Estimates for ideal, clean interfaces

film of ScPt3 (100) on indium phosphide (110); estimated r2SCAN+rVV10 (remark: this method failed a lab check: work of separation); work of separation 2.64 J/m²
P6/mmm YGa2(0001) on I4/mcm Ta2Ni(110); estimated r2SCAN+rVV10; work of separation 3.61 J/m²
Fm-3m YH2(110) on Fm-3m YP(100); estimated r2SCAN+rVV10; work of separation 1.17 J/m²
film of palladium silicide (11-21) on Hf3Te2 (001); estimated r2SCAN+rVV10; work of separation 0.75 J/m²
ruthenium aluminide (110) coating on magnesium titanate (10−14); estimated r2SCAN+rVV10 (remark: this method failed a lab check: a work of adhesion's change between two substrates); work of separation 1.39 J/m²
film of LaMg (110) on hexagonal niobium nitride (10-10); estimated r2SCAN+rVV10; work of separation 2.69 J/m²
Fm-3m Na2S(111) on R-3m Sr2NI(11-20); estimated r2SCAN+rVV10; work of separation 0.42 J/m²
film of tantalum pentoxide (100) on chromium sulfide bromide (001); estimated r2SCAN+rVV10; work of separation 0.28 J/m²
film of cesium dichloroiodide (01-12) on copper aluminum diselenide (101); estimated r2SCAN+rVV10; work of separation 0.6 J/m²
film of CuAl (11-2) on Sc3InN (110); estimated r2SCAN+rVV10; work of separation 2.59 J/m²
film of Ag2BaS2 (0001) on LaAsTe (001); estimated r2SCAN+rVV10; work of separation 1.17 J/m²
I4/mcm Ba3TiS5(001) on Pnma SrHfO3(101); estimated r2SCAN+rVV10; work of separation 1.1 J/m²
film of PdCoO2 (0001) on tantalum (110); estimated r2SCAN+rVV10; work of separation 6.16 J/m²
P4/mmm FePt(101) on I4/m Ti5Te4(100); estimated r2SCAN+rVV10; work of separation 1.31 J/m²
Fm-3m AcH2(111) on P63/mcm Zr5Si3(0001); estimated r2SCAN+rVV10; work of separation 1.9 J/m²
film of niobium-tin (100) on Ti6Ge5 (010); estimated r2SCAN+rVV10; work of separation 3.48 J/m²
calcium (001) coating on baddeleyite-type hafnium oxide (001); estimated r2SCAN+rVV10 (remark: this method failed a lab check: a work of adhesion's change between two substrates); work of separation 1.76 J/m²
film of vanadium pentoxide (001) on wurtzite copper(I) iodide (10-10); estimated r2SCAN+rVV10; work of separation 0.34 J/m²
I4/mmm Sr3Ti2O7(001) on R3m BaTiO3(11-20); estimated r2SCAN+rVV10; work of separation 0.76 J/m²
AgMg (110) coating on ε-TaN-type tantalum nitride (10−11); estimated r2SCAN+rVV10 (remark: this method has passed no lab check, and failed one on pairs that react); work of separation 2.21 J/m²
film of ruthenium diboride (100) on Pd5B2 (100); estimated r2SCAN+rVV10; work of separation 3.41 J/m²
film of palladium monosilicide (101) on distrontium germanide (001); estimated r2SCAN+rVV10 (remark: this method failed a lab check: work of separation); work of separation 1.67 J/m²
gold (001) coating on thorium dioxide (110); estimated r2SCAN+rVV10 (remark: this method failed a lab check: a work of adhesion's change between two substrates); work of separation 1 J/m²
film of molybdenum monoboride (001) on Bi2Te2Se (0001); estimated r2SCAN+rVV10 (remark: this method failed a lab check: work of separation); work of separation 0.77 J/m²
film of β-MoTe2 (001) on nickel monoboride (010); estimated r2SCAN+rVV10; work of separation 0.82 J/m²
film of SrPd2 (111) on TiGa3 (101); estimated r2SCAN+rVV10; work of separation 2.25 J/m²
film of tin (100) on Pt2B (0001); estimated r2SCAN+rVV10; work of separation 2.71 J/m²
film of VNi3 (101) on RbTmO2 (10-14); estimated r2SCAN+rVV10 (remark: this method failed a lab check: work of separation); work of separation 2.47 J/m²
film of indium(I) iodide (111) on ε-GaSe (0001); estimated r2SCAN+rVV10; work of separation 0.23 J/m²
film of antimony (0001) on Nb3Pt (111); estimated r2SCAN+rVV10; work of separation 2.65 J/m²
P63/mmc Cr2AlC(10-10) on Pm-3m KZnF3(110); estimated r2SCAN+rVV10 (remark: this method failed a lab check: work of separation); work of separation 0.49 J/m²
film of niobium tetratelluride (100) on holmium monotelluride (100); estimated r2SCAN+rVV10; work of separation 0.82 J/m²